Compound, Space group, Theory, Heat of formation [eV per atom]
La2PdMg3, P3m1, ML-DFT-r2SCAN, -0.34
Y4Mn3Rh9O20, No. 14, ML-DFT-r2SCAN, -1.93